Surrogate-model predictions for known or invented materials (not simulated directly)

SrBeSe<sub>2</sub> (space group Pna2<sub>1</sub>), T/K = 300; ML-r2SCAN; volumetric heat capacity at constant volume 1.5 MJ/(m³ K)
TaPtP (space group P-62m); ML-r2SCAN; volume-specific absorption cross-section σ<sub>abs</sub>/V of a small sphere in H₂O (700–1350 nm) 5.2 μm²/μm³